A fitted model's guesses for materials that may not exist (not calculations):

Compound & Method & Remark & Work per unit area to separate the interface into two free surfaces [J m⁻²] \\
\hline
BaS(100)/Ar(111) & ML-r2SCAN+rVV10 & this method failed a lab check & 0.15 \\
I41/a CaMoO4(001) on Fm-3m SrO(100) & ML-r2SCAN+rVV10 & this method failed a lab check & 0.64 \\
TiPtGe(110)/YAlO$_{3}$(100) & ML-r2SCAN+rVV10 & this method failed a lab check & 2.07 \\
Cu(111)/CuGaS$_{2}$(103), coincidence cell 2 & ML-r2SCAN+rVV10 & this method failed a lab check & 1.62 \\
Pnma La2TiO5(001) on Immm CsO(011) & ML-r2SCAN+rVV10 & this method failed a lab check & 0.55 \\
Fm-3m HfB12(110) on Fm-3m Li2Te(111) & ML-r2SCAN+rVV10 & this method failed a lab check & 0.95 \\
YH$_{2}$(110)/RuGa$_{2}$(001) & ML-r2SCAN+rVV10 & this method failed a lab check & 2.09 \\
AgAlSe$_{2}$(101)/BaTiF$_{6}$(11$\bar{2}$0) & ML-r2SCAN+rVV10 & this method failed a lab check & 0.38 \\
P21/c ZrO2(11-1) on Pm-3m YMg(100), fit 4 & ML-r2SCAN+rVV10 & this method failed a lab check & 2.00 \\
R-3m LiRhO2(0001) on I4/m CsAgO(101), fit 2 & ML-r2SCAN+rVV10 & this method failed a lab check & 0.96 \\
I41/amd YSi2(001) on Pm-3m BaSnO3(110) & ML-r2SCAN+rVV10 & this method failed a lab check & 1.94 \\
tetragonal GeO$_{2}$(100)/CoB$_{9}$N(0001) (R$\bar{3}$m) & ML-r2SCAN+rVV10 & this method failed a lab check & 2.39 \\